CrIn2SBr5 (P-1) / ML-r²SCAN / bulk modulus: 12.7 GPa
Au₂Ca₃Zn (Pnma) / ML-r²SCAN / bulk modulus: 43.5 GPa